Estimates, from a fitted model

# ML-estimated incompressibility [gigapascals]; ML-estimated Debye temperature θ_D [K]
MgGeO₂ 74, 445
LiAlCr₄O₈ (F4̄3m) 197, 664
LiCrSe2 52, 286
Zn₂P₆ 67, 384
PtClO 59, 208
TmO 152, 352
Si₆P 89, 581
Ta₀.₆₄Mo₀.₃₆ 219, 297
manganese(I) bromide 23.1, 178
MnTe2Mo2Se7 24.4, 167
MnHSe₂ (P2₁/c) 28.5, 207
Sc₂Bi₃S₃F₉ 54, 257
K0.3Na1.7O 49.2, 448
Cd₀.₁Ca₀.₉O 116, 584
DyAsS₄ 43.2, 253
Al₂Si₀.₉₃₅Se₄.₅Cl₁.₅H₀.₄₀₈ 17.6, 185
iridium(IV) fluoride 31.6, 212
DyFe₄Sb₁₂ 91, 301
GdNi₄Te₂ 92, 246
Ba₃PtSe₄ 45.1, 190
NbPbO3 133, 327
MgSe₂ 58, 300
SrInAs (Pnma) 42.7, 223
Ir0.95C0.05 (Fm-3m) 362, 397